These calculated values have been blurred a little, so none is exact

With approximate hybrid DFT (HSE06), we obtain for N on O's site in alpha-quartz GeO2 (P3121) a trap level Et − Ev (+1/0) of 1.24 eV.
Calculations on a nitrogen-on-oxygen substitution neighboring hydrogen in an interstitial position in rutile O2Sn with approximate hybrid DFT (HSE06) yield a binding energy Eb for N_O (q = +1) + H_i (q = +1) -> (N_O-H_i) (q = +2) (positive = bound) of 0.48 eV.
With approximate hybrid DFT (HSE06), we obtain for F on O's site next to interstitial H in cubic Y2O3 (Ia-3) a binding energy Eb for F_O (q = -1) + H_i (q = -1) -> (F_O-H_i) (q = -2) (positive = bound) of 0.04 eV.
With approximate hybrid DFT (HSE06), we obtain for a boron-on-silicon substitution neighboring lithium in an interstitial position in low quartz (O2Si) (remark: the host may rearrange around B_Si–Li_i(-2); some electrons of B_Si–Li_i(-2) may be the host's own; B_Si–Li_i(-2) may not be converged) a trap depth Ec − Et (0/-2) of -0.42 eV.
With approximate hybrid DFT (HSE06), we obtain for a nitrogen–silicon divacancy in β-N4Si3 (No. 176) a trap level Et − Ev (+2/+1) of 0.25 eV.
With approximate hybrid DFT (HSE06), we obtain for hydrogen in an interstitial position in cuprite Cu2O (remark: the host may rearrange around H_i(-1)) a trap level Et − Ev (0/-1) of 1.68 eV.
Calculations on a barium-on-hafnium substitution neighboring a silicon-on-hafnium substitution in m-HfO2 with approximate hybrid DFT (HSE06) (remark: the host may rearrange around Ba_Hf–Si_Hf(+1); a lower state of Ba_Hf–Si_Hf(+1) may be missing; the host may rearrange around Ba_Hf–Si_Hf(0)) yield a trap level Et − Ev (+1/0) of 0.87 eV.
Calculations on Al on Si's site next to F on C's site in 4H-SiC (P63mc) with approximate hybrid DFT (HSE06) yield a binding energy Eb for Al_Si (q = -1) + F_C (q = +1) -> (Al_Si-F_C) (q = 0) (positive = bound) of 1.34 eV.
With approximate hybrid DFT (HSE06), we obtain for Ga on Al's site next to a vacancy of N in wurtzite AlN (P63mc) a binding energy Eb for Ga_Al (q = 0) + V_N (q = -1) -> (Ga_Al-V_N) (q = -1) (positive = bound) of 0.96 eV.
Calculations on Cl on O's site next to Zr on Al's site in α-Al2O3 (R-3c) with approximate hybrid DFT (HSE06) yield a trap depth Ec − Et (+2/+1) of 2.43 eV.
Calculations on an yttrium-on-hafnium substitution neighboring an yttrium-on-hafnium substitution in ordered Hf0.5Zr0.5O2 (No. 7) (alloy with ordered site occupancy) with approximate hybrid DFT (HSE06) (remark: the host may rearrange around Y_Hf–Y_Hf(+2); the host may rearrange around Y_Hf–Y_Hf(+1)) yield a trap level Et − Ev (+2/+1) of 1.02 eV.
With approximate DFT (r2SCAN), we obtain for vanadium hopping between interstitial positions in zinc-blende InP (No. 216) (q=+3, unpaired electrons: 2) (remark: The program warned of excitonic_instability at the lowest form or on the highest hop, so an electronic state may not be the lowest) an E_mig for 3D diffusion of 1.24 eV.
Calculations on a zinc-on-gallium substitution neighboring a gallium-site vacancy in wurtzite GaN (No. 186) with approximate hybrid DFT (HSE06) (remark: Zn_Ga–v_Ga(0) can rearrange into a lower defect; the host may rearrange around Zn_Ga–v_Ga(0); Zn_Ga–v_Ga can rearrange into a lower defect) yield a trap level Et − Ev (0/-1) of 1.64 eV.
Calculations on a lanthanum-on-zirconium substitution neighboring an oxygen-site vacancy in m-O2Zr with approximate hybrid DFT (HSE06) yield a binding energy Eb for La_Zr (q = -1) + V_O (q = -1) -> (La_Zr-V_O) (q = -2) (positive = bound) of 0.43 eV.
Calculations on the tellurium–vacancy pair in diamond cubic Si with approximate hybrid DFT (HSE06) (remark: at or just beyond a band edge in HSE06) yield a trap level Et − Ev (+2/+1) of -0.13 eV.
With approximate DFT (r2SCAN), we obtain for the platinum–vacancy pair moving on the titanium sublattice in C54 Si2Ti (No. 70) a migration energy along [0 1 1] of 4.49 eV.
With approximate hybrid DFT (HSE06), we obtain for a magnesium-on-gallium substitution neighboring an oxygen-on-phosphorus substitution in zinc-blende GaP (No. 216) a trap depth Ec − Et (-1/-2) of 0.46 eV.
Calculations on a molybdenum-on-tungsten substitution neighboring a selenium-site vacancy in 2H-Se2W with approximate hybrid DFT (HSE06) yield a binding energy Eb for Fermi energy at the conduction band edge (positive = bound) of 0.22 eV.
Calculations on a phosphorus-on-silicon substitution neighboring an yttrium-on-hafnium substitution in hafnon (HfO4Si) with approximate hybrid DFT (HSE06) yield a trap level Et − Ev (+1/0) of -0.42 eV.
Calculations on C migration by the interstitial mechanism in ZnTe (F-43m) (zinc-blende, charge -2) with approximate DFT (r2SCAN) yield an E_mig for 3D diffusion of 1.22 eV.
Calculations on Be on B's site next to Mg on B's site in h-BN (P63/mmc) with approximate hybrid DFT (HSE06) (remark: Be_B–Mg_B(0) has rearranged away from the named sites; Be_B–Mg_B(-1) has rearranged away from the named sites) yield a trap level Et − Ev (0/-1) of 2.55 eV.
With approximate hybrid DFT (HSE06), we obtain for a boron-on-beryllium substitution neighboring a beryllium-site vacancy in wurtzite BeO a binding energy Eb for neutral defects (positive = bound) of 7.61 eV.
Calculations on a silicon-on-gallium substitution neighboring a tin-on-indium substitution in GaInO4Zn (No. 10) (alloy with ordered site occupancy) with approximate hybrid DFT (HSE06) yield a binding energy Eb for Si_Ga (q = +1) + Sn_In (q = +1) -> (Si_Ga-Sn_In) (q = +2) (positive = bound) of -0.55 eV.
Calculations on fluorine hopping between interstitial positions in rhombohedral AlLaO3 (No. 167) (q=-1) with approximate DFT (r2SCAN) yield an E_mig for 3D diffusion of 1.33 eV.